Estimates, from a fitted model

ML-estimated isotropic shear modulus [gigapascals]:
Cs0.3K0.7 is 0.91
H6Na2O19Tm10 is 56
Zr6AlSiN4 is 111
CoCs3F6 is 11.3
SrAl2Bi2O7 is 32.3
AlHfNTi3 is 97
ZnBiO2Br is 22.6
Mn2.43Fe0.47Ca0.12Al0.594Cr1.386Si3O12 is 77
Ba0.8Sr0.2F2 is 26.9
CuDyFeO5Sr is 68
Rb3Tm0.95Er0.05V2O8 is 25.6
Al3Ni4 is 74
Br2CoH8O10 is 13.3
Ti3Si0.2Sn0.8C2 is 120
CH3N2Se is 4.95
ZrC0.9118Co0.0282 is 162
AsIrLuO [P4/nmm, no. 129] is 57
Nb0.95P0.05 is 41.1
AuHg is 14.5
GeMn2N is 70
K0.99Cs0.01Pb is 6.1
Zr0.9Nb0.1C0.94 is 172
Co0.97Cd0.03O2Ag2 is 29.4
NdSiTm is 40.4
Fe2Te0.95W0.05O6 [P42/mnm] is 95
Sb6Te2O is 19.7
Mn4NdO8 [I4/mmm, no. 139] is 67